Estimates, from a fitted model

# ML-estimated bandgap [eV]; ML-estimated Debye temperature Θ_D [kelvins]; ML-estimated highest zone-centre phonon frequency [wavenumbers]; ML-estimated volume per atom [Å³ per atom]
Cs2Gd4Cu4S9: 2.00 250 317 22.8
Cs₀.₆Li₀.₄CaAlF₆: 11.20 390 671 14.05
Tb3NbO7: 3.73 440 844 13.38
Ca₆Nd₂O₁₇Ti₄: 3.73 560 779 12.61
Ba₀.₉₈Eu₀.₀₂Tl₂SnSe₄ (I222, orthorhombic): 1.57 140 227 30.7
KNa₃NdAl₃Te₈: 2.02 170 329 32.0
Nd0.85Pr0.15O4P: 7.36 480 1073 12.42
KIn(SnSe₃)₂: 1.82 160 254 29.7
LiInGeS₄: 3.23 260 426 22.8
Cs3YbTiAg2Se6: 1.38 150 295 30.9
GaAlTe₂: 1.63 180 386 29.7
CsLaGeSe₄: 2.54 160 292 32.1
K₂Sn(AuO₂)₂: 2.70 200 691 19.03
NaEu0.96Zn0.04SiS4: 1.90 240 533 23.1
Tl₀.₀₂Y₀.₉₈F₃: 9.26 430 510 12.16
KZr₂B₂P₃O₁₅: 5.72 510 1396 13.28